Values estimated by a neural network for possibly hypothetical materials (not first-principles results):

At the ML-r2SCAN+rVV10 level, a (011) slab of Sr6NbBi2I7F3 (No. 71) shows an E_vac − E_VBM of 4.0 eV.
At the ML-r2SCAN+rVV10 with HSE06 band edges level, Fm-3m KCl(110) on I-42d AgInTe2(001) shows a VBM of KCl relative to AgInTe2 of -2.5 eV.
At the ML-r2SCAN+rVV10 with HSE06 band edges level, Pca21 HfO2(210) on I-4 Cu2ZnSnS4(100) shows a VBM of HfO2 relative to Cu2ZnSnS4 of -2.7 eV.
At the ML-r2SCAN with hybrid band edges level, 4H-SiC with a Ge2In2O7 overlayer (remark: a learned potential made the glass; this method failed a lab check) shows a CBM of Ge2In2O7 relative to 4H-SiC of -1.6 eV.
According to ML-r2SCAN, Hf3Ni4P4 (No. 71) has an estimated band gap Eg of 0.0 eV.
According to ML-r2SCAN, Ta3Tl2N (No. 213) has a bulk modulus K of 184 GPa.
According to ML-r2SCAN, a (110) slab of Mn2IrAl (No. 21) has a γ_surf of 2.0 J m-2.
At the ML-r2SCAN level, a (211) slab of HoRu2Ge2 (No. 139) shows a γ_surf of 1.6 J m-2.